Machine-learning estimates, not calculations

ML-HSE06 run on ferroelectric orthorhombic HfO2, As replacing a Hf atom next to F substituting for O (remark: shallow levels aren't counted) finished: energy of the +2/0 transition above the valence band top = 3.15 eV
estimated HSE06 run on 3C-SiC (F-43m), Fe on Si's site next to Pd on C's site (remark: shallow levels aren't counted) finished: +2/+1 thermodynamic level (from VBM) = 0.32 eV